Estimates, from a fitted model

Columns: ML-estimated atomic volume [Å³]; ML-estimated hardness [GPa]; ML-estimated melting temperature [K]; ML-estimated room-temperature thermal conductivity [W/mK]
Hg2PF2, 18.19 1.49 610 1.41
BaP2H12CCl2O11, 11.26 1.02 605 1.08
HoWC2, 12.71 16.4 2814 14.2
FeI$_2$K$_2$O$_{12}$P, 15.01 3.32 932 1.72
Zn2Ir3H20P4N2O12, 9.68 2.05 676 1.09
KFe3P4H2O16, 11.65 7.3 1113 3.77
CsCuS2 [I-42d], 28.3 1.12 885 1.08
Rb9Na3Zn2Mo6O26, 17.84 2.58 1115 1.25
TaMn3 [Pm-3m], 13.22 8.0 1785 15.7
AgBi$_2$Cl$_{12}$I$_3$O$_7$, 24.3 1.25 484 0.57
TaAg5TeO4, 16.47 1.87 1208 0.51
Rb12Al2V3N3O12, 19.42 2.81 1136 1.02
K4Ga3Ge3BrO12, 17.70 3.57 1421 2.11
Zn$_{2.95}$Sn$_2$Pt$_{0.05}$Os$_2$, 17.26 5.3 1360 9.7
Ho$_2$P$_7$Rh$_{12}$, 14.30 7.8 1796 6.4
magnesium samarium fluoride (MgSmF₇), 14.65 3.16 947 3.19